According to ML-r2SCAN, CaAu2Zn2 in P4/nmm has a reflectance at a wavelength of 450 nm of 74.0 %.
According to ML-r2SCAN, CaYAg2 in Fm-3m has an imaginary part of the interband dielectric function at 1 eV of 9.3.
At the ML-r²SCAN with HSE06 band edges level, C at the P position in Be<sub>2</sub>Si<sub>2</sub>AsP<sub>3</sub> in C2, monoclinic (in the growth that favours it most) (remark: further charges may be stable) shows an energy of formation for net charge 0 with the electron chemical potential at the VBM of 2.35 eV.
At the ML-r2SCAN level, As<sub>3</sub>Pd<sub>12</sub>Pt<sub>2</sub>Au<sub>3</sub> in I-4m2, tetragonal shows a free-carrier plasma energy without interband screening of 3.54 eV.
According to ML-r2SCAN, SrY<sub>2</sub>Se<sub>4</sub> in P2/c, monoclinic has a valence band DOS mass of 1.06 mₑ.
According to ML-r2SCAN, Rb<sub>7</sub>SrLu<sub>2</sub>B<sub>15</sub>O<sub>30</sub> in R32, rhombohedral has a m<sub>e</sub>*[001] of 0.55 mₑ.
At the ML-r2SCAN level, ScMo<sub>2</sub>Sb<sub>9</sub> in R-3m, rhombohedral shows a resistivity–mean free path product along the worst axis of 96 ×10⁻¹⁶ Ω m².
At the ML-r2SCAN level, Y<sub>3</sub>ZnIr<sub>2</sub>GaSn<sub>2</sub> in Amm2, orthorhombic shows a free-carrier plasma energy without interband screening of 3.59 eV.
According to ML-r2SCAN, Y16TaNb21Ge28C2 in Pnma has a net magnetic moment μ of 0.000 μB per atom.
At the ML-r²SCAN+rVV10 and r²SCAN level, ZnIn<sub>2</sub>S<sub>2</sub>Se<sub>2</sub> in P1, triclinic shows an electron Fröhlich parameter α<sub>e</sub> of 0.52.
At the ML-r2SCAN level, La<sub>3</sub>Ir<sub>2</sub>Ni in P4/mmm, tetragonal shows an elastic stiffness constant C<sub>13</sub> of 75 GPa.
According to ML-r2SCAN, Cs<sub>2</sub>Pb<sub>3</sub>ZrS<sub>6</sub> in C2/m, monoclinic has a cohesive energy of 3.93 eV atom⁻¹.
According to ML-r²SCAN+SOC, Bi2NiScS5 in Cmc21 has a band gap E<sub>g</sub> including spin-orbit coupling (r2SCAN) of 0.26 eV.
At the ML-r²SCAN+rVV10 with HSE06 band edges level, the Fm-3m Al(111)/Cmc2<sub>1</sub> Sr<sub>2</sub>Nb<sub>2</sub>O<sub>7</sub>(010) interface (remark: this method failed a lab check) shows a p-type Schottky barrier of 4.14 eV.
According to ML-r2SCAN, PdPtAl3 in P21/m has a longitudinal speed of sound of 5.23 km/s.
According to ML-r2SCAN, Ti<sub>3</sub>Mn<sub>3</sub>Zn<sub>2</sub>Pt<sub>4</sub> in Pm-3m, cubic has a real part of the dielectric function at 633 nm of 1.8.